Task: estimate the ML-r2SCAN+rVV10 result for glassy Zr0.74Lu0.26O1.87 (remark: a learned potential made the glass).
Answer: elastic modulus 134 GPa

Task: estimate the ML-r2SCAN+rVV10 result for amorphous Hf72Al19Ta9 oxide (remark: a learned potential made the glass).
Answer: elastic modulus 148 GPa